tetragonal K₇O₂BrCl₂ (I4/mmm, tetragonal); ML-r²SCAN+rVV10; hole density of states mass 4.8 m_e
triclinic H₉SeBr₃O₄F₁₃ (P-1, triclinic); ML-r²SCAN+rVV10; hole density of states mass 9.5 m_e
triclinic C₇H₅NO₅Sr (P-1, triclinic); ML-r²SCAN+rVV10; hole density of states mass 9.9 m_e
triclinic ZnInGaTeS₃ (P1, triclinic); ML-r²SCAN+rVV10; hole density of states mass 1.42 m_e
rhombohedral Cs₂RbAl₃F₁₂ (R-3m, rhombohedral); ML-DFT-r2SCAN; hole density of states mass 23.9 m_e
AgZrTeO6 (C2/c); ML-DFT-r2SCAN; hole density of states mass 4.3 m_e
C4H11FO3S (P21/c); ML-r²SCAN+rVV10; hole density of states mass 13.9 m_e
hexagonal LiCu₂F₅ (P6₃/m, hexagonal); ML-DFT-r2SCAN; hole density of states mass 19.1 m_e
triclinic Si₁₇H₁₀BrNO₃ (P-1, triclinic); ML-r²SCAN+rVV10; hole density of states mass 2.94 m_e
monoclinic BiSb₃Se₃S₃ (Cm, monoclinic); ML-r²SCAN+rVV10; hole density of states mass 0.81 m_e
orthorhombic Na₂VSbW₂O₁₂ (Ima2, orthorhombic); ML-DFT-r2SCAN; hole density of states mass 5.5 m_e
orthorhombic KTlS (Pnma, orthorhombic); ML-r²SCAN+rVV10; hole density of states mass 2.03 m_e
orthorhombic K₂Mn₃Se₄ (Ibam, orthorhombic); ML-r²SCAN+rVV10; hole density of states mass 5.7 m_e
monoclinic C₁₃H₁₃La₃I₂ (P2₁, monoclinic); ML-r²SCAN+rVV10; hole density of states mass 4.8 m_e
monoclinic C₄H₈AgNO₄S₂ (P2₁/c, monoclinic); ML-r²SCAN+rVV10; hole density of states mass 5.1 m_e
AgAuSiSe3 (Cc); ML-r²SCAN+rVV10; hole density of states mass 1.52 m_e
monoclinic Hf₃CdIn₂O₁₀ (P2/c, monoclinic); ML-DFT-r2SCAN; hole density of states mass 5.7 m_e
monoclinic K₂CuScCl₆ (P2₁/c, monoclinic); ML-r²SCAN+rVV10; hole density of states mass 11.5 m_e
tetragonal Sr₈Te₃Se₃S₂ (P4/mmm, tetragonal); ML-r²SCAN+rVV10; hole density of states mass 1.31 m_e
monoclinic C₇H₈ClNP₃S (Cc, monoclinic); ML-r²SCAN+rVV10; hole density of states mass 9.9 m_e
CsK6Rb3CdH12 (P21); ML-DFT-r2SCAN; hole density of states mass 3.42 m_e
GaZrNS (P21/c); ML-DFT-r2SCAN; hole density of states mass 0.82 m_e
AsAg3F6 (P-1); ML-r²SCAN+rVV10; hole density of states mass 5.7 m_e
monoclinic BaInCl₄ (C2/c, monoclinic); ML-r²SCAN+rVV10; hole density of states mass 9.0 m_e